Estimates from a network trained on simulations for real and hypothetical materials (not simulated directly):

orthorhombic ZrRhAg(001) surface in Cmcm, no. 63 | ML-DFT-r2SCAN | surface energy σ 1.36 J/m^2
tetragonal NbNiAg2(001) surface in I4/mmm, no. 139 | ML-DFT-r2SCAN | surface energy σ 1.09 J/m^2
rhombohedral Fr6Sr5Sn2Bi6Sb2(0001) surface in R-3, no. 148 | ML-r²SCAN+rVV10 | surface energy σ 0.26 J/m^2
Sn5Se5S2 in C2/m, (111) surface | ML-r²SCAN+rVV10 | surface energy σ 0.27 J/m^2
La4Cu2O in C2/m, (10-1) surface | ML-r²SCAN+rVV10 | surface energy σ 0.98 J/m^2
CaSc4Ge3O13 in P63, (10-11) surface | ML-DFT-r2SCAN | surface energy σ 1.28 J/m^2
tetragonal Mo3Cr2Si4(101) surface in P4_12_12, no. 92 | ML-DFT-r2SCAN | surface energy σ 2.08 J/m^2
tetragonal InAgSn2Bi6(312) surface in P4/mmm, no. 123 | ML-DFT-PBEsol | surface energy σ 0.40 J/m^2
orthorhombic RbMgScTe3(120) surface in Aea2, no. 41 | ML-DFT-r2SCAN | surface energy σ 0.30 J/m^2
rhombohedral RaSr7Al12O24Se2(11-20) surface in R3m, no. 160 | ML-DFT-r2SCAN | surface energy σ 1.28 J/m^2
orthorhombic Pd2Cu2P(010) surface in Ccc2, no. 37 | ML-DFT-r2SCAN | surface energy σ 1.23 J/m^2
trigonal MoAsSe2(10-13) surface in P3, no. 143 | ML-r²SCAN+rVV10 | surface energy σ 0.69 J/m^2
orthorhombic ZrMoN2(210) surface in Pnma, no. 62 | ML-r²SCAN+rVV10 | surface energy σ 2.30 J/m^2
orthorhombic Y2Co3Ge5(011) surface in Ibam, no. 72 | ML-DFT-r2SCAN | surface energy σ 1.31 J/m^2
monoclinic Tl2Sb2P2O6(20-3) surface in C2/m, no. 12 | ML-r²SCAN+rVV10 | surface energy σ 0.26 J/m^2
orthorhombic La3AlC3(101) surface in Pnma, no. 62 | ML-DFT-r2SCAN | surface energy σ 0.86 J/m^2
BPF6 in P1, (001) surface | ML-r²SCAN+rVV10 | surface energy σ 0.08 J/m^2
monoclinic Li2Ba2US5(20-1) surface in C2/m, no. 12 | ML-DFT-r2SCAN | surface energy σ 0.50 J/m^2
hexagonal CaLaPd8B2(11-21) surface in P6/mmm, no. 191 | ML-DFT-r2SCAN | surface energy σ 1.44 J/m^2
orthorhombic potassium hydroxide (KOH) in Cmc2_1, no. 36, (130) facet | ML-DFT-r2SCAN | surface energy σ 0.25 J/m^2
monoclinic LiSrB3S6(11-1) surface in Cc, no. 9 | ML-r²SCAN+rVV10 | surface energy σ 0.40 J/m^2
tetragonal lithium zinc iodide (Li2ZnI4) in I-42m, no. 121, (101) facet | ML-r²SCAN+rVV10 | surface energy σ 0.22 J/m^2
orthorhombic WMnC(010) surface in Fmmm, no. 69 | ML-DFT-r2SCAN | surface energy σ 2.46 J/m^2
orthorhombic W2Mn2SiB4(011) surface in Immm, no. 71 | ML-DFT-r2SCAN | surface energy σ 2.29 J/m^2